Estimated by a model fitted to DFT

ML-estimated HSE06 run on bixbyite Y2O3, nearest-neighbor pair of Li substituting for Y and Ge at an Y site finished: fixed-charge binding energy (q = -1) = 0.9 eV
estimated HSE06 run on HfO2 (Pca21), Li in place of one Hf atom paired with P on the O site finished: fixed-charge binding energy for Li_Hf(-3) + P_O(+5) → Li_Hf–P_O(+2) = 4.97 eV
estimated HSE06 run on Hf0.5Zr0.5O2 in hafnia's polar orthorhombic form, with Hf and Zr in alternate (001) planes, substitutional N on the O site and B at a site normally held by Hf side by side finished: energy gain upon B_Hf(0) + N_O(+3) → B_Hf–N_O(+3) = 3.8 eV
ML-HSE06 run on α-aluminum oxide, H interstitial defect complexed with a vanadium interstitial defect finished: association energy (positive if bound) for H(i)^1- + vanadium(i)^1+ ⇌ (H(i)–vanadium(i))^0 = 1.81 eV
ML-predicted hybrid DFT (HSE06) run on diamond cubic Si (Fd-3m), interstitial Li next to interstitial vanadium (V, which isn't a vacancy) finished: E_bind ((Li(i)–vanadium(i))^0 from Li(i)^+ + vanadium(i)^0 + e⁻, > 0 is attractive) = 0.65 eV
estimated HSE06 run on 4H-SiC, B on C's site next to Mg on C's site finished: binding energy associated with B_C(-1) + Mg_C(-2) → B_C–Mg_C(-3) = -0.91 eV
ML-DFT-HSE06 run on zinc-blende gallium arsenide (F-43m), defect pair of an interstitial vanadium atom and arsenic-site fluorine finished: binding energy (positive if they attract) (F_As(0) + vanadium_i(0) + e⁻ → F_As–vanadium_i(-1)) = 1.7 eV
estimated HSE06 run on zinc-blende SiGe, complex of O substituting for Ge and an extra, interstitial H atom, an ordered alloy finished: binding energy for all-neutral constituents = 2.09 eV
ML-estimated HSE06 run on diamond-cubic Ge (Fd-3m), first-neighbour pair formed by K at an interstitial site and the Na_i defect finished: binding energy (attraction positive) for K_i(+1) + Na_i(+1) → K_i–Na_i(+2) = -0.16 eV
ML-HSE06 run on molybdenite (MoS2) (P63/mmc), complex of Zr replacing a Mo atom and a missing S atom finished: binding energy in the neutral charge state = 0.52 eV
estimated HSE06 run on hexagonal GaN, nearest-neighbor pair of a Mn_i interstitial and Mn in place of one Ga atom finished: energy gain upon Mn_Ga(-1) + Mn_i(+2) → Mn_Ga–Mn_i(+1) = 2.15 eV
estimated HSE06 run on rutile GeO2 (P42/mnm), Cl_O substitution paired with Si replacing a Ge atom finished: binding energy, neutral complex from neutral partners = -0.03 eV